Estimates from a network trained on simulations for materials that may not exist:

With ML-r2SCAN+rVV10 with HSE06 band edges, we obtain for tetragonal zirconium silicate (110) contacted by cubic ZrRu(100) (remark: this method failed a lab check) a ΦBn of 1.45 eV.
Calculations on tetragonal zinc tin phosphide (101) contacted by trigonal hafnium ditelluride (0001) with ML-r2SCAN+rVV10 with HSE06 band edges (remark: this method failed a lab check) yield a ΦBn of 1.26 eV.
With ML-r2SCAN+rVV10 with HSE06 band edges, we obtain for tetragonal silver aluminum telluride (110) contacted by tetragonal iridium oxide (100) (remark: this method failed a lab check) a ΦBn of 1.50 eV.
With ML-r2SCAN+rVV10 with HSE06 band edges, we obtain for cubic bismuth silicon oxide (110) contacted by hexagonal Ti2AlC(0001) (remark: this method failed a lab check) a ΦBn of 1.35 eV.
Calculations on orthorhombic SrGa2Te4(010) contacted by rhombohedral PtCoO2(0001) with ML-r2SCAN+rVV10 with HSE06 band edges (remark: this method failed a lab check) yield a ΦBn of -0.19 eV.
With ML-r2SCAN+rVV10 with HSE06 band edges, we obtain for tetragonal praseodymium oxychloride (001) contacted by orthorhombic SRO(010) (remark: this method failed a lab check; 4f levels left out) a ΦBn of 1.70 eV.
Calculations on tetragonal potassium tetrachloropalladate(II) (111) contacted by tetragonal tantalum arsenide (103) with ML-r2SCAN+rVV10 with HSE06 band edges (remark: this method failed a lab check) yield a ΦBn of 0.69 eV.
With ML-r2SCAN+rVV10 with HSE06 band edges, we obtain for Fd-3m ZrW2(100) on R-3 CaPdF6(01-12) (remark: this method failed a lab check) a ΦBn of 0.95 eV.
With ML-r2SCAN+rVV10 with HSE06 band edges, we obtain for tetragonal barium trisulfide (100) contacted by monoclinic CuAl(10-1) (remark: this method failed a lab check) a ΦBn of 1.19 eV.
Calculations on P-6m2 MoP(10-10) on I-42d CuBSe2(110) with ML-r2SCAN+rVV10 with HSE06 band edges (remark: this method failed a lab check) yield a ΦBn of 1.49 eV.
With ML-r2SCAN+rVV10 with HSE06 band edges, we obtain for tetragonal magnesium antimonate (001) contacted by cubic Ta3Al2C(100) (remark: this method failed a lab check) a ΦBn of 0.16 eV.
Calculations on Fd-3m ScNi2(111) on R3m MoS2(0001) with ML-r2SCAN+rVV10 with HSE06 band edges (remark: this method failed a lab check) yield a ΦBn of 0.58 eV.
With ML-r2SCAN+rVV10 with HSE06 band edges, we obtain for rhombohedral KSmS2(0001) contacted by hexagonal thulium(0001) (remark: this method failed a lab check; 4f levels left out) a ΦBn of 2.79 eV.
Calculations on cubic carbon(100) contacted by monoclinic molybdenum ditelluride (001) with ML-r2SCAN+rVV10 with HSE06 band edges (remark: this method failed a lab check) yield a ΦBn of 3.89 eV.
Calculations on hexagonal molybdenum diselenide (0001) contacted by orthorhombic zirconium monogermanide (110) with ML-r2SCAN+rVV10 with HSE06 band edges (remark: this method failed a lab check) yield a ΦBn of 0.40 eV.
With ML-r2SCAN+rVV10 with HSE06 band edges, we obtain for cubic cobalt aluminate (100) contacted by cubic YAg(100) (remark: this method failed a lab check) a ΦBn of 2.33 eV.
With ML-r2SCAN+rVV10 with HSE06 band edges, we obtain for P63/mmc Ta2GaC(0001) on C2/m As2Te3(100) (remark: this method failed a lab check) a ΦBn of 0.29 eV.
Calculations on orthorhombic InGaN2(010) [wurtzite (10-10)] contacted by orthorhombic dinickel germanide (001) with ML-r2SCAN+rVV10 with HSE06 band edges (remark: this method failed a lab check) yield a ΦBn of 0.15 eV.
Calculations on cubic carbon(111) contacted by cubic ZrRh3(111) with ML-r2SCAN+rVV10 with HSE06 band edges (remark: this method failed a lab check) yield a ΦBn of 4.38 eV.
Calculations on tetragonal tellurium dioxide (100) contacted by cubic CuAu3(100) with ML-r2SCAN+rVV10 with HSE06 band edges (remark: this method failed a lab check) yield a ΦBn of 1.78 eV.
With ML-r2SCAN+rVV10 with HSE06 band edges, we obtain for Fm-3m Au(111) on P-3m1 La2O2S(0001) (remark: this method failed a lab check) a ΦBn of 2.40 eV.
Calculations on monoclinic zirconium triselenide (001) contacted by tetragonal molybdenum disilicide (001) with ML-r2SCAN+rVV10 with HSE06 band edges (remark: this method failed a lab check) yield a ΦBn of 0.21 eV.
Calculations on monoclinic AsS2(100) contacted by trigonal zirconium ditelluride (0001) with ML-r2SCAN+rVV10 with HSE06 band edges (remark: this method failed a lab check) yield a ΦBn of 1.16 eV.
Calculations on rhombohedral bismuth telluride (0001) contacted by hexagonal Ta3AlC2(0001) with ML-r2SCAN+rVV10 with HSE06 band edges (remark: this method failed a lab check) yield a ΦBn of -0.76 eV.